Fm-3m CoSi2(111) on P63/mmc InGaO3(11-20)
functional: ML-r²SCAN+rVV10 with HSE06 band edges
remark: this method failed a lab check
n-type Schottky barrier height: -0.2 eV

film of CuTe(001) on hexagonal MoS2(0001), lattice match 2
functional: ML-r²SCAN+rVV10 with HSE06 band edges
remark: this method failed a lab check
n-type Schottky barrier height: 0.7 eV

film of Nb3Pt(100) on hexagonal MoS2(0001), lattice match 2
functional: ML-r²SCAN+rVV10 with HSE06 band edges
remark: this method failed a lab check
n-type Schottky barrier height: 0.6 eV

film of NbSe2(0001) on ZnSe(110)
functional: ML-r²SCAN+rVV10 with HSE06 band edges
remark: this method failed a lab check
n-type Schottky barrier height: 1.8 eV

film of AuSn(10-10) on Li3TaO4(001), lattice match 2
functional: ML-r²SCAN+rVV10 with HSE06 band edges
remark: this method failed a lab check
n-type Schottky barrier height: 2.1 eV

film of Mo(110) on GaP(111)A, lattice match 2
functional: ML-r²SCAN+rVV10 with HSE06 band edges
remark: this method failed a lab check
n-type Schottky barrier height: 1.2 eV

film of Pt(111) on AlGaN2(010) [wurtzite (10-10)], lattice match 3
functional: ML-r²SCAN+rVV10 with HSE06 band edges
remark: this method failed a lab check
n-type Schottky barrier height: 2.5 eV

film of Nb4AlC3(0001) on NaHF2(01-12)
functional: ML-r²SCAN+rVV10 with HSE06 band edges
remark: this method failed a lab check
n-type Schottky barrier height: 2.0 eV

film of LaMg2(100) on KTaO3(110)
functional: ML-r²SCAN+rVV10 with HSE06 band edges
remark: this method failed a lab check
n-type Schottky barrier height: -0.3 eV

film of Mo3B2(201) on tetragonal GeO2(100)
functional: ML-r²SCAN+rVV10 with HSE06 band edges
remark: this method failed a lab check
n-type Schottky barrier height: 0.2 eV

Fm-3m Co(110) on P21/m ZrS3(001)
functional: ML-r²SCAN+rVV10 with HSE06 band edges
remark: this method failed a lab check
n-type Schottky barrier height: 0.2 eV

P63/mmc Zn(10-10) on P4/nmm Sr2OS(001)
functional: ML-r²SCAN+rVV10 with HSE06 band edges
remark: this method failed a lab check
n-type Schottky barrier height: 1.3 eV

film of Ta(100) on CaMg2As2(10-11)
functional: ML-r²SCAN+rVV10 with HSE06 band edges
remark: this method failed a lab check
n-type Schottky barrier height: 0.3 eV

film of Ag(110) on CaNb2O4(011)
functional: ML-r²SCAN+rVV10 with HSE06 band edges
remark: this method failed a lab check
n-type Schottky barrier height: 1.7 eV

film of Ir2P(100) on hexagonal MoS2(0001), lattice match 2
functional: ML-r²SCAN+rVV10 with HSE06 band edges
remark: this method failed a lab check
n-type Schottky barrier height: 0.7 eV

film of TaP(103) on Li3PO4(100)
functional: ML-r²SCAN+rVV10 with HSE06 band edges
remark: this method failed a lab check
n-type Schottky barrier height: 4.4 eV

film of CuAl2(110) on PbSe(100)
functional: ML-r²SCAN+rVV10 with HSE06 band edges
remark: this method failed a lab check
n-type Schottky barrier height: -0.3 eV

Fm-3m NbN(100) on Fd-3m MgRh2O4(111)
functional: ML-r²SCAN+rVV10 with HSE06 band edges
remark: this method failed a lab check
n-type Schottky barrier height: 1.0 eV

film of α-W(110) on RbErS2(10-11)
functional: ML-r²SCAN+rVV10 with HSE06 band edges
remark: this method failed a lab check; 4f levels left out
n-type Schottky barrier height: 0.6 eV

film of ThNi2(10-11) on PtO2(110)
functional: ML-r²SCAN+rVV10 with HSE06 band edges
remark: this method failed a lab check
n-type Schottky barrier height: 0.9 eV

Pm-3n V3Sn(100) on P21/m ZrSe3(001)
functional: ML-r²SCAN+rVV10 with HSE06 band edges
remark: this method failed a lab check
n-type Schottky barrier height: 0.1 eV

Pm-3m ScAl3(110) on Fm-3m CaO(100)
functional: ML-r²SCAN+rVV10 with HSE06 band edges
remark: this method failed a lab check
n-type Schottky barrier height: 1.2 eV

P6/mmm LaCu2(0001) on Fm-3m LaP(100)
functional: ML-r²SCAN+rVV10 with HSE06 band edges
remark: this method failed a lab check
n-type Schottky barrier height: -0.4 eV

film of ScAl3(110) on InSe(0001) [P63/mmc]
functional: ML-r²SCAN+rVV10 with HSE06 band edges
remark: this method failed a lab check
n-type Schottky barrier height: 0.3 eV

film of HoTe(100) on Bi2Te2Se(0001), lattice match 2
functional: ML-r²SCAN+rVV10 with HSE06 band edges
remark: this method failed a lab check; 4f levels left out
n-type Schottky barrier height: -1.0 eV

film of Cu(111) on Te(10-10)
functional: ML-r²SCAN+rVV10 with HSE06 band edges
remark: this method failed a lab check
n-type Schottky barrier height: 0.2 eV

film of NbSe2(0001) on Rb2Se(111)
functional: ML-r²SCAN+rVV10 with HSE06 band edges
remark: this method failed a lab check
n-type Schottky barrier height: 2.2 eV

film of NbP(001) on ZnRh2O4(100)
functional: ML-r²SCAN+rVV10 with HSE06 band edges
remark: this method failed a lab check
n-type Schottky barrier height: 1.6 eV

film of LaSn3(100) on GaP(111)B
functional: ML-r²SCAN+rVV10 with HSE06 band edges
remark: this method failed a lab check
n-type Schottky barrier height: 1.4 eV

C2/c Cu6Sn5(001) on Fm-3m CdO(100)
functional: ML-r²SCAN+rVV10 with HSE06 band edges
remark: this method failed a lab check
n-type Schottky barrier height: -0.9 eV

film of Ta(110) on Sb2S3(100)
functional: ML-r²SCAN+rVV10 with HSE06 band edges
remark: this method failed a lab check
n-type Schottky barrier height: 0.9 eV

film of NbTe4(100) on SnO2(100)
functional: ML-r²SCAN+rVV10 with HSE06 band edges
remark: this method failed a lab check
n-type Schottky barrier height: -0.3 eV